Estimated by a model fitted to DFT

Calculations on substitutional P on the N site directly beside Cu substituting for Ga in wurtzite GaN with estimated HSE06 yield a complex binding energy, Cu_Ga(0) + P_N(+1) + 3 h⁺ → Cu_Ga–P_N(+4) of 2.59 eV.
Calculations on Sb on Sn's site next to interstitial Cr in cassiterite (SnO2) with ML-estimated HSE06 yield a binding energy (positive if they attract) (Fermi level at the conduction band's bottom) of 0.15 eV.
With estimated HSE06, we obtain for the first-neighbour pair formed by F occupying one O site and Br on the O sublattice in wurtzite BeO a defect-pair binding energy for Br_O(+1) + F_O(+1) → Br_O–F_O(+2) of -0.43 eV.
With ML-predicted HSE06, we obtain for a complex of Cl at a N site and a Li interstitial in wurtzite AlN in P63mc a complex binding energy, Cl_N(0) + Li_i(+1) + e⁻ → Cl_N–Li_i(0) of 1.05 eV.
With estimated HSE06, we obtain for the Ge_Ga substitutional defect and As on the Ga sublattice side by side in zinc-blende GaAs a binding energy with the Fermi level at mid-gap of -0.1 eV.
Calculations on iron replacing a silicon atom paired with strontium at a silicon site in α-quartz SiO2 with ML-estimated HSE06 yield a stabilization energy of the pair in Fe_Si(+1) + Sr_Si(+1) → Fe_Si–Sr_Si(+2) of 1.05 eV.
With estimated HSE06, we obtain for P on Ti's site next to Ti on Sr's site in tetragonal SrTiO3 in I4/mcm a fixed-charge binding energy for P_Ti(+1) + Ti_Sr(+2) → P_Ti–Ti_Sr(+3) of 0.2 eV.
With ML-estimated HSE06, we obtain for a nearest-neighbor pair of Ti on the Zr site and Al replacing a Zr atom in Hf0.5Zr0.5O2 in hafnia's polar orthorhombic form, with Hf and Zr in alternate (001) planes a binding energy with pair and constituents neutral of 0.2 eV.
Calculations on the Sc_Si-Te_Si complex in c-Si with surrogate HSE06 yield a binding energy (positive if they attract) (between neutral defects) of 1.99 eV.
With surrogate HSE06, we obtain for Al on Sc's site next to Lu on Sc's site in bixbyite Sc2O3 a binding energy (positive if they attract) (Al_Sc(-1) + Lu_Sc(0) → Al_Sc–Lu_Sc(-1)) of 0.09 eV.
With ML-predicted HSE06, we obtain for the Mg_Ge-Pt_Ge complex in SiGe, ordered as zinc blende (the real alloy is random) a complex binding energy, Mg_Ge(0) + Pt_Ge(+1) → Mg_Ge–Pt_Ge(+1) of 0.66 eV.
Calculations on a single Br atom replacing O directly beside substitutional Cl on the O site in β-Ga2O3 with surrogate HSE06 yield a binding energy (positive if they attract) (Br_O(+1) + Cl_O(+1) → Br_O–Cl_O(+2)) of -0.29 eV.